CaPdIn (space group P-62m) / ML-r2SCAN meta-GGA / solar-weighted absorptance of an optically thick sample: 31.9 %